formula, symmetry, system, functional, remark, result
LaScCuTe2Se2, R3m, -, ML-r2SCAN+rVV10, -, average linear thermal expansion coefficient at 300 K 11.0 10⁻⁶/K
Ga2Se3, #141, selenium on the gallium site (Se_Ga), ML-DD-RSH-CAM, further charges may be stable, (+/0) level relative to the valence band maximum 0.74 eV
amorphous Se0.43S0.57, -, -, ML-r2SCAN+D3, a learned potential made the glass, ΔE_form 0.06 eV atom⁻¹
amorphous Ge0.36Sb0.19Se0.45, -, -, ML-r2SCAN+rVV10, a learned potential made the glass, Young's modulus of elasticity 28.9 GPa
MgThSe3, #63, -, ML-r²SCAN, -, static k value 25.6
CsBeScSe3(010), #63, -, ML-r2SCAN+rVV10, -, surface energy per unit area 0.32 J/m²
PbSnO3/KNbO3 heterojunction on SrZrO3(001), -, -, an ML model of a dielectric-dependent hybrid+SOC, this method failed a lab check, band offset CBM(KNbO3) − CBM(PbSnO3) -0.54 eV
K7TlN2F18, #122, native potassium interstitial (K_i), ML-DD-RSH-CAM, further charges may be stable, (+/0) level relative to the valence band maximum 5.38 eV
BeTe(001) covered by TiSe, -, -, ML-r²SCAN, -, interface energy per unit area 0.50 J/m²
V3Rh electrode on ZrO2, -, -, ML-r²SCAN, a learned potential made the glass; this method failed a lab check, effective work function of the metal on the dielectric 4.05 eV
"amorphous silicon yttrium aluminum titanium oxynitride (Y/(Si+Y+Al+Ti) = 0.3, Al/(Si+Y+Al+Ti) = 0.12, Ti/(Si+Y+Al+Ti) = 0.1, N/(N+O) = 0.36)", -, -, ML-HSE, a learned potential made the glass, estimated electronic gap counting tail states 3.49 eV
ordered Cs2Ba0.75Sr0.25MgBi2(101), #1, -, ML-r²SCAN, -, surface energy per unit area 0.26 J/m²